A fitted model's guesses for materials that may not exist (not simulated directly)

ML-r²SCAN run on Li2RhMg (F-43m) finished: B/G ratio = 2.45